Machine-learning estimates, not calculations

ML-estimated r²SCAN+rVV10 gives Fm-3m Ag(100) on top of I41/amd CaCrO4(101) (remark: this method failed a lab check: work of separation) a work of separation of 0.64 J/m².